- a-Ta–Hf–Si–N (26 at.% Ta, 23 at.% Hf, 24 at.% Si and 27 at.% N, mass density 2.820 g cm⁻³): ML-r²SCAN (remark: a learned potential made the glass) total dielectric constant (electronic + ionic) 17.6
- LaCuO2(11-20)/TlI(001) stack, lattice match 2: ML-r2SCAN+rVV10 with HSE06 band edges valence band offset ΔE_v (positive if lower in TlI) -0.27 eV